Estimates for ideal, clean interfaces

estimated r²SCAN+rVV10 run on ScF₃ (110) (Pm3̄m) on a ZnAl₂S₄ (110) (Fd3̄m) substrate finished: work of interfacial separation = 0.74 J/m²
estimated r²SCAN+rVV10 run on YCo₅ (0001) (P6/mmm) on a TiN (100) (Fm3̄m) substrate finished: work of interfacial separation = 2.74 J/m²
estimated r²SCAN+rVV10 run on Ta₃B₂ (100) (P4/mbm) on a WC (101̄0) (P6̄m2) substrate finished: work of interfacial separation = 5.27 J/m²
estimated r²SCAN+rVV10 run on CuZn (110) on top of B-type pentoxide-type Nb₂O₅ (110) (remark: this method failed a lab check: a work of adhesion's change between two substrates) finished: work of separation (WoS) = 0.88 J/m²
estimated r²SCAN+rVV10 run on InSe (0001) (P6₃/mmc) on a RbSmS₂ (0001) (R3̄m) substrate finished: work of interfacial separation = 0.22 J/m²
estimated r²SCAN+rVV10 run on YCu₅ (0001) (P6/mmm) on an Y₅Ge₃ (101̄0) (P6₃/mcm) substrate finished: work of interfacial separation = 2.64 J/m²
estimated r²SCAN+rVV10 run on TaC (100) (Fm3̄m) on a WB (001) (I4₁/amd) substrate finished: work of interfacial separation = 3.82 J/m²
estimated r²SCAN+rVV10 run on LaRh₂ (100) (Fd3̄m) on a MgAu (100) (Pm3̄m) substrate finished: work of interfacial separation = 2.51 J/m²
estimated r²SCAN+rVV10 run on R-3m RbSmO2(10-14) on Fm-3m KCl(110) finished: work of interfacial separation = 0.4 J/m²
estimated r²SCAN+rVV10 run on P-3m1 ZrSe2(0001) on P-3m1 SrMg2As2(0001) finished: work of interfacial separation = 0.5 J/m²
estimated r²SCAN+rVV10 run on Ti (101̄1) (P6₃/mmc) on a ZrSi (001) (Cmcm) substrate finished: work of interfacial separation = 3.74 J/m²
estimated r²SCAN+rVV10 run on Cmcm ScGe2(021) on P63/mmc MoS2(0001) (remark: this method failed a lab check: work of separation) finished: work of interfacial separation = 0.39 J/m²